Within an ML model of a dielectric-dependent hybrid with spin–orbit coupling, the SrHfO3/Sr0.5Ca0.5Hf0.75Sn0.25O3 heterojunction on a (001) BiScO3 substrate (remark: this method failed a lab check) is found to have a conduction-band edge of Sr0.5Ca0.5Hf0.75Sn0.25O3 above that of SrHfO3 of 0.17 eV.

the β-(Al0.75Ga0.25)2O3/β-(Al0.375Ga0.625)2O3 heterojunction on a (−201) β-Al0.25Ga1.75O3 substrate was studied in an ML model of a dielectric-dependent hybrid with spin–orbit coupling (remark: this method failed a lab check), where its conduction-band edge of β-Al0.75Ga1.25O3 above that of β-Al1.5Ga0.5O3 equals -0.65 eV.

La0.5Bi0.5InO3/Ba0.5Pb0.5SnO3 on NdScO3(001) was studied in an ML model of a dielectric-dependent hybrid with spin–orbit coupling (remark: this method failed a lab check), where its conduction-band edge of Ba0.5Pb0.5SnO3 above that of La0.5Bi0.5InO3 equals -1.60 eV.

Within an ML model of a dielectric-dependent hybrid with spin–orbit coupling, La0.5Y0.5Al0.5Sc0.5O3/Ba0.5Sr0.5TiO3 on KSbO3(001) (remark: this method failed a lab check) is found to have a conduction-band edge of Ba0.5Sr0.5TiO3 above that of La0.5Y0.5Al0.5Sc0.5O3 of -2.87 eV.

the KTaO3/Sr0.5Pb0.5Hf0.5Ti0.5O3 heterojunction on a (001) BiAl0.75Ga0.25O3 substrate was studied in an ML model of a dielectric-dependent hybrid with spin–orbit coupling (remark: this method failed a lab check), where its conduction-band edge of Sr0.5Pb0.5Hf0.5Ti0.5O3 above that of KTaO3 equals 0.78 eV.

β-Al0.75In0.5Ga0.75O3/β-Al1.5Ga0.5O3 on β-Al0.5In0.25Ga1.25O3(010) was studied in an ML model of a dielectric-dependent hybrid with spin–orbit coupling (remark: this method failed a lab check), where its conduction-band edge of β-Al1.5Ga0.5O3 above that of β-Al0.75In0.5Ga0.75O3 equals 1.46 eV.

the SrZr0.75Sn0.25O3/KNbO3 heterojunction on a (001) BiAl0.25Sc0.75O3 substrate was studied in an ML model of a dielectric-dependent hybrid with spin–orbit coupling (remark: this method failed a lab check), where its conduction-band edge of KNbO3 above that of SrZr0.75Sn0.25O3 equals -3.00 eV.

Within an ML model of a dielectric-dependent hybrid with spin–orbit coupling, β-Ga2O3/β-Al1.25Ga0.75O3 on β-Al0.5Ga1.5O3(−201) (remark: this method failed a lab check) is found to have a conduction-band edge of β-Al1.25Ga0.75O3 above that of β-Ga2O3 of 1.06 eV.